# Machine-learning estimates

## HfCr₆As₄ in P6̄m2, hexagonal
ML-DFT-r2SCAN results
B_0: 95 GPa

## HfAs in Pm-3m
ML-DFT-r2SCAN results
B_0: 138 GPa

## In₄Co₃Ir in Pmm2, orthorhombic
ML-DFT-r2SCAN results
B_0: 108 GPa

## C₄H₁₇B₁₁ in P2₁/m, monoclinic
ML-r2SCAN+rVV10 results
B_0: 9.9 GPa

## Ca₂RhN₂ in I4/mmm, tetragonal
ML-DFT-r2SCAN results
B_0: 93 GPa

## Zr₁₈V₅InBi₂O₅₂ in P2₁, monoclinic
ML-r2SCAN+U results
B_0: 152 GPa

## PrIrIn₄ in Cmcm, orthorhombic
ML-r2SCAN+rVV10 results
B_0: 85 GPa

## SrPtAs in P6₃/mmc, hexagonal
ML-r2SCAN+rVV10 results
B_0: 86 GPa

## Ba28CdGe9I34 in Cc
ML-r2SCAN+rVV10 results
B_0: 19.8 GPa

## Ag₂HgSiTe₄ in C2, monoclinic
ML-DFT-r2SCAN results
B_0: 39.1 GPa

## Ta5SbSe3 in Cm
ML-r2SCAN+rVV10 results
B_0: 93 GPa

## AlTeCSe in P6/m, hexagonal
ML-DFT-r2SCAN results
B_0: 23.0 GPa

## FeV(BO₃)₂ in R3̄, rhombohedral
ML-r2SCAN+U results
B_0: 196 GPa

## Zn5Cd3O8 in R-3m
ML-r2SCAN+U results
B_0: 169 GPa

## Sm₄FeRu₃As₄O₄ in Fm3̄m, cubic
ML-DFT-r2SCAN results
B_0: 125 GPa

## Hf20Al5Bi3Sb2C10 in P-6m2
ML-DFT-r2SCAN results
B_0: 137 GPa

## Ca₁₀(AsO₄)₆Se in P3̄, trigonal
ML-DFT-r2SCAN results
B_0: 82 GPa

## PdLa₂ in Pa3̄, cubic
ML-r2SCAN+rVV10 results
B_0: 49.5 GPa

## Lu₂MoO₅ in P4/m, tetragonal
ML-DFT-r2SCAN results
B_0: 172 GPa

## Hf₃Ni₂Ag₂Si₄ in Immm, orthorhombic
ML-DFT-r2SCAN results
B_0: 161 GPa

## C₇H₁₃N₃O₃ in P2₁, monoclinic
ML-r2SCAN+rVV10 results
B_0: 16.4 GPa

## YbZr₃N₄ in R3m, rhombohedral
ML-DFT (LDA) results
B_0: 244 GPa

## Ba₁₅Zn₃Ir₅Pd₁₂ in P4/mmm, tetragonal
ML-DFT-r2SCAN results
B_0: 42.0 GPa

## CoPO₃ in R3̄, rhombohedral
ML-DFT-r2SCAN results
B_0: 116 GPa